Output of a DFT surrogate for known or invented materials.

Q: What does ML-r²SCAN give for Fr2PtSb2 (Cmcm)?
A: The shear elastic modulus is 6.5 GPa.

Q: What does ML-r²SCAN give for a neutral O vacancy in Ca3ZnCu4GeO4 (R-3) (O-rich)?
A: The ΔE_f is 4.97 eV.

Task: estimate the ML-r2SCAN+rVV10 result for a Rh(111)/W2C(101) stack (remark: this method failed a lab check).
Answer: ideal work of separation (W_sep) 4.65 J m⁻²

Task: estimate the ML-r²SCAN result for zirconium-aluminum-boron glass (68 at.% Zr, 17 at.% Al and 15 at.% B) (remark: a learned potential made the glass; the modulus is about 15% above a fully relaxed glass's).
Answer: elastic modulus 96 GPa

Task: estimate the ML model of a dielectric-dependent hybrid with spin–orbit coupling result for the LaSc0.25Ga0.75O3–KTaO3 heterointerface, strained to LaGaO3 (001) (remark: this method failed a lab check).
Answer: band offset VBM(LaGa0.75Sc0.25O3) − VBM(KTaO3) 0.15 eV

Q: What does ML-r²SCAN give for cobalt-yttrium-hafnium glass (82 at.% Co, 15 at.% Y and 3 at.% Hf) (remark: a learned potential made the glass)?
A: The mass density (ρ) is 8.00 g/cm3.

Task: estimate the ML-r²SCAN result for NdZnSn (P6_3/mmc).
Answer: plasma frequency 2.12 eV

Q: What does ML-r2SCAN+rVV10 with HSE06 band edges give for Sm2O2S(0001) (P-3m1)/BaO2H2(001) (P2_1/c) (remark: 4f levels left out)?
A: The band offset VBM(Sm2O2S) − VBM(BaO2H2) is 1.47 eV.